At the ML-HSE level, AlLuN2 [Pmc21] shows a predicted bandgap of 3.06 eV.
According to ML-r2SCAN, quasi-harmonic to first order, A15 IrNb3 has an αV/3 at 300 K (r2SCAN) of 5.5 ppm/°C.
At the ML-r2SCAN with HSE06 band edges level, C_O in wakefieldite (VYO4) (in the growth limit that most favours this defect) (remark: further charges may be stable) shows a defect formation energy E^f for a mid-gap Fermi level of 4.19 eV.
At the ML-DD-RSH-CAM level, N_Te in Rb2AsTe2 [C2/m] (remark: further charges may be stable) shows a charge-state transition level (0/-) referenced to the VBM of 1.40 eV.